ML-r²SCAN+U gives CoIr$_{2}$NiO$_{6}$ (P2/m) a C44 of 64.4 GPa.
ML-r2SCAN gives Au$_{5}$NiSc$_{4}$ (P4/mmm) a C44 of 48.1 GPa.
ML-r²SCAN+rVV10 predicts that NiSb$_{2}$ (I4/mmm) has a C44 of 23.4 GPa.
ML-r2SCAN gives Sc4TiSeS6 (P42/nmc) a C44 of 38.0 GPa.
ML-r2SCAN gives InN$_{7}$Sn$_{4}$ (Pmn2$_{1}$) a C44 of 53.0 GPa.
ML-r2SCAN predicts that BF$_{2}$Mg$_{2}$O$_{3}$Rb (R$\bar{3}$c) has a C44 of 17.6 GPa.
ML-r2SCAN gives InPt$_{3}$Ti$_{4}$Y$_{16}$ (R$\bar{3}$m) a C44 of 28.9 GPa.
ML-r2SCAN predicts that LaPd2In (Pmmn) has a C44 of 20.5 GPa.
ML-r2SCAN gives Sc9GaO6F (C2/m) a C44 of 82.7 GPa.
ML-r2SCAN predicts that Rh$_{2}$S$_{2}$Sc$_{7}$ (Imm2) has a C44 of 37.4 GPa.
ML-r²SCAN+rVV10 gives C$_{2}$H$_{10}$N$_{2}$Lu$_{2}$O$_{16}$S$_{4}$ (P$\bar{1}$) a C44 of 22.4 GPa.
ML-r2SCAN gives Ac$_{2}$InNaO$_{5}$ (P2$_{1}$/c) a C44 of 51.4 GPa.
ML-r2SCAN gives AlGe$_{2}$IrLa (I4mm) a C44 of 53.3 GPa.
ML-r2SCAN predicts that AuRhSc$_{4}$Y$_{2}$ (Amm2) has a C44 of 22.8 GPa.
ML-r²SCAN+rVV10 predicts that C$_{26}$H$_{22}$N$_{4}$O$_{10}$Cr$_{2}$ (P$\bar{1}$) has a C44 of 8.1 GPa.
ML-r2SCAN predicts that B$_{4}$Sb$_{2}$Sc (Imma) has a C44 of 47.2 GPa.